Estimates, from a fitted model

For each compound: ML-estimated Vickers hardness [gigapascals]; ML-estimated polycrystalline bulk modulus [GPa]; ML-estimated isotropic shear modulus [gigapascals]
Hf0.4Nb0.6B2: 20.6 274 226
TiB6: 28.8 191 109
Mg0.95Ba0.05SO4: 3.98 62 45.9
K2FeAg2I5O: 1.07 17.2 6.8
YbTa: 1.62 80 30.4
La0.5Ho0.5: 0.496 35.0 18.7
Pb2Ni2Y: 2.65 88 26.4
Cr1.63Si2.37: 10.9 169 143
GdNbHf: 2.01 75 32.7
Ti2Al0.87Sn0.13C: 5.3 143 109
TiScC2 (space group Fm-3m, #225): 21.7 197 143
Cu0.77Pt0.23: 3.25 176 56
CrIrCoFe: 2.57 208 128
NbSbS: 5.8 121 64
EuCeNaS3 (space group Pnma): 2.09 46.8 26.7
Zr0.56Cd0.44O2: 8.1 172 64